Learned estimates of DFT results for real and hypothetical materials (not calculations):

monoclinic Y₂Si₂O₇(010) grown on orthorhombic CsS(011) by ML-r²SCAN+rVV10 (remark: this method failed a lab check) => work of separation 0.9 J/m²
monoclinic Tb₄TiMn₄PbO₁₄ (C2/m) by ML-DFT-HSE06 (remark: 4f levels left out) => estimated electronic band gap 2.5 eV
cubic TbNiSb(110) grown on orthorhombic V₂MoO₈(010) by ML-r²SCAN+rVV10 (remark: this method failed a lab check) => work of separation 2.4 J/m²
orthorhombic Nb₅Al₃ (Cmmm) by ML-DFT-r2SCAN => ρ(300 K) 47 μΩ·cm